# Neural-network predictions for known or invented materials (not calculations)

According to ML-r²SCAN+rVV10 with HSE06 band edges, a Se-on-W antisite defect (Se_W) in tungsten sulfoselenide in P-3m1 (remark: further charges may be stable) has an ε(-/0) − E_v of 0.76 eV.
At the ML-r²SCAN with HSE06 band edges level, F on S's site in Cu2SiS3 in Cc (remark: further charges may be stable) shows an ε(-/0) − E_v of 1.43 eV.
According to ML-r²SCAN+rVV10 with HSE06 band edges, H incorporated on the O sublattice (H_O) in ZnP2O4 in P2_1/c (remark: further charges may be stable) has an ε(-/0) − E_v of 2.96 eV.
According to ML-HSE06, Cl incorporated on the Se sublattice (Cl_Se) in InSiSe3 in P-31m (remark: further charges may be stable) has an ε(-/0) − E_v of 1.66 eV.
According to ML-r²SCAN+rVV10 with HSE06 band edges, palladium incorporated on the erbium sublattice in Rb2KErBr6 (rubidium potassium erbium bromide) in Fm-3m (remark: further charges may be stable; 4f levels left out) has an ε(-/0) − E_v of 2.22 eV.
According to ML-r²SCAN+rVV10 with HSE06 band edges, a S-on-As antisite defect (S_As) in Zn3SiAs2S2 in P-4m2 (remark: further charges may be stable) has an ε(-/0) − E_v of 1.75 eV.
According to ML-r²SCAN with HSE06 band edges, Mg incorporated on the Y sublattice (Mg_Y) in Y3Bi5O12 in I2_13 (remark: further charges may be stable) has an ε(-/0) − E_v of 0.73 eV.
According to ML-r²SCAN with HSE06 band edges, Li incorporated on the Hg sublattice (Li_Hg) in Mg2HgIn2S5 in Cm (remark: further charges may be stable) has an ε(-/0) − E_v of 0.43 eV.